Machine-learning estimates, not calculations

{"compound": "ZrN(100) (Fm-3m)/YIr2(100) (Fd-3m)", "method": "estimated r2SCAN+rVV10", "work of separation (WoS) [J m-2]": 2.81}
{"compound": "Fm-3m YB12(111) on P63/mmc Ti2GaN(0001)", "method": "estimated r2SCAN+rVV10", "work of separation (WoS) [J m-2]": 8.61}
{"compound": "DyH2(111) (Fm-3m)/TbMg(100) (Pm-3m)", "method": "estimated r2SCAN+rVV10", "work of separation (WoS) [J m-2]": 1.54}
{"compound": "Sc2C(0001) (P-3m1)/Ba5Ta4O15(0001) (P-3m1)", "method": "estimated r2SCAN+rVV10", "remark": "this method failed a lab check: work of separation", "work of separation (WoS) [J m-2]": 1.45}